{"compound": "La1 O2 Rb1", "space_group": "C2/c", "system": "temperature: 300 K", "method": "ML-r2SCAN meta-GGA", "percent of heat-carrying phonon scattering due to four-phonon processes": 13.1}
{"compound": "Ca4 Pd3 Sb8", "space_group": "P-4m2", "method": "ML-r²SCAN+rVV10", "−ε1/ε2 at 633 nm": 1.36}
{"compound": "Ba1 F6 Pt1", "space_group": "C2/m", "method": "ML-r²SCAN + spin-orbit coupling", "magnitude of the conduction-band spin splitting [meV]": 0.0}
{"compound": "CdIn6Bi", "space_group": "C2/m", "method": "ML-r2SCAN meta-GGA", "electronic density of states at the Fermi level N(EF) [per eV per atom]": 0.429}
{"compound": "Ag1 Mg4 Pd1 Pt2", "space_group": "R-3m", "method": "ML-r2SCAN meta-GGA", "unscreened Drude plasma energy [eV]": 6.91}
{"compound": "Al1 Cd1 Cu1 S3", "space_group": "C222", "system": "Va(Cu) defect, optimal growth conditions for forming the defect", "method": "ML-r²SCAN+rVV10 with HSE06 band edges", "remark": "further charges may be stable", "energy of formation for net charge +2 with the electron chemical potential at the VBM [eV]": 1.56}
{"compound": "Ba2 Ge4 Ir1 Rh3", "space_group": "P-4m2", "method": "ML-r2SCAN meta-GGA", "Poisson ratio": 0.232}
{"compound": "SrO", "space_group": "P63mc", "system": "interstitial Li", "method": "ML-r²SCAN, against HSE06's band edges", "depth ΔE of the deepest defect level from the closer of Ec and Ev [eV]": 0.407}
{"compound": "Ag1 Ba1 O3 Y1", "space_group": "P2₁/m", "method": "ML-r2SCAN meta-GGA", "electronic polarizability volume [Å³ per formula unit]": 13.8}
{"compound": "CaCu2InS4", "space_group": "I-42m", "method": "ML-r2SCAN meta-GGA", "mean acoustic wave velocity [km/s]": 2.34}
{"compound": "Ag2 Ba1 Cl4", "space_group": "I-42d", "method": "ML-r²SCAN + spin-orbit coupling", "SOC-induced valence-band spin splitting [meV]": 0.13}
{"compound": "Au4 Bi2 Ca2 In4 Mo3 Ta5", "space_group": "P4mm", "method": "ML-r2SCAN meta-GGA", "bulk/shear modulus ratio": 2.28}
{"compound": "Au1 Ir5 Zn6", "space_group": "P2/m", "method": "ML-r2SCAN meta-GGA", "ε2 at 2 eV excluding the intraband (Drude) term": 16.4}
{"compound": "Ag1 Se4 Sn3", "space_group": "C2/m", "method": "ML-r²SCAN+rVV10", "ε2 at 1 eV excluding the intraband (Drude) term": 9.6}
{"compound": "As1 Ba1 In4", "space_group": "P6/mmm", "method": "ML-r2SCAN meta-GGA", "color coordinate L*": 82.3}
{"compound": "Br4 Cs1 O2 Re1", "space_group": "P2₁/c", "method": "ML-r²SCAN shifted to the HSE06 gap", "E_onset (direct absorption, α = 10/μm) [eV]": 2.38}
{"compound": "Cu1 N1 V2", "space_group": "Cmcm", "method": "ML-r2SCAN meta-GGA", "volume-normalised absorption cross-section of a small spherical particle in water over 400–700 nm [μm²/μm³]": 13.5}
{"compound": "N3 Rb1", "space_group": "I4/mcm", "method": "ML-r²SCAN shifted to the HSE06 gap", "E_onset (direct absorption, α = 10/μm) [eV]": 6.27}
{"compound": "Se3 Tl1 Y2", "space_group": "P-3m1", "method": "ML-r2SCAN meta-GGA", "ρ [g/cm3]": 6.15}
{"compound": "Ag2 Mg6 Zn1", "space_group": "P-3m1", "method": "ML-r2SCAN meta-GGA", "ε2 at 1 eV excluding the intraband (Drude) term": 43.3}
{"compound": "F3 Li1 O1 Te1", "space_group": "P4₂/n", "method": "ML-r2SCAN meta-GGA", "shear sound velocity [km/s]": 1.91}
{"compound": "Fe13Mo3", "space_group": "Amm2", "method": "ML-r2SCAN meta-GGA", "ε2 at 2 eV excluding the intraband (Drude) term": 27.4}
{"compound": "Hg2 O4 Ti1", "space_group": "Fddd", "system": "Cr(Ti) defect", "method": "ML-DD-RSH-CAM", "remark": "further charges may be stable", "(1+/0) level's depth below the conduction band minimum [eV]": 1.61}
{"compound": "Hf2 O6 Tc1", "space_group": "P-1", "system": "(01-1) surface plane", "method": "ML-r²SCAN+U", "estimated surface bandgap Eg [eV]": 0.88}